Estimates for ideal, clean interfaces

Crystal  Functional  Remark  Result
CsCl-type PrHg(111)/hexagonal Zr(10-10) junction  ML-predicted r²SCAN+rVV10  -  work of interfacial separation 2.43 J m⁻²
tetragonal ZrS(001)/cubic LaTe(100) junction  ML-predicted r²SCAN+rVV10  -  work of interfacial separation 0.77 J m⁻²
α-Mg3Sb2(10-11)/cubic InSb(111)A junction  ML-predicted r²SCAN+rVV10  -  work of interfacial separation 0.63 J m⁻²
monoclinic TaTe2(20-1)/WC-type MoP(0001) junction  ML-predicted r²SCAN+rVV10  -  work of interfacial separation 2.2 J m⁻²
AgMg(110) on Si-ended La2SiO5(010) (X1 oxyorthosilicate structure)  ML-predicted r²SCAN+rVV10  this method failed a lab check: a work of adhesion's change between two substrates  work of separation (WoS) 0.83 J m⁻²
trigonal SiTe2(10-10)/fcc Pt(100) junction  ML-predicted r²SCAN+rVV10  -  work of interfacial separation 2.92 J m⁻²
cubic TaN(100)/α-MoGe2(100) junction  ML-predicted r²SCAN+rVV10  -  work of interfacial separation 2.16 J m⁻²
cubic Pd3Sn(111)/cubic CaSe(100) junction  ML-predicted r²SCAN+rVV10  this method failed a lab check: work of separation  work of interfacial separation 0.98 J m⁻²
TiO2(100) [P42/mnm]/tetragonal Rb2HgO2(110) junction  ML-predicted r²SCAN+rVV10  -  work of interfacial separation 0.37 J m⁻²
tetragonal MnIr(110)/tetragonal TiAl3(101) junction  ML-predicted r²SCAN+rVV10  -  work of interfacial separation 4.15 J m⁻²
La(111)/Si-terminated W5Si3(110) (W5Si3 type) stack  ML-predicted r²SCAN+rVV10  this method has passed no lab check, and failed one on pairs that react  work of separation (WoS) 2.72 J m⁻²
In(101) on CeO2(110) (fluorite structure)  ML-predicted r²SCAN+rVV10  this method failed a lab check: a work of adhesion's change between two substrates  work of separation (WoS) 1.28 J m⁻²
cubic ZrC(100)/D022 NbGa3(101) junction  ML-predicted r²SCAN+rVV10  -  work of interfacial separation 2.27 J m⁻²
rhombohedral GeTe(11-20)/TiO2(101) [I41/amd] junction  ML-predicted r²SCAN+rVV10  -  work of interfacial separation 0.36 J m⁻²
fcc Ag(100)/trigonal Co2AlSi2(0001) junction  ML-predicted r²SCAN+rVV10  -  work of interfacial separation 2.09 J m⁻²
hcp Os(10-11)/hexagonal Co(0001) junction  ML-predicted r²SCAN+rVV10  -  work of interfacial separation 5.45 J m⁻²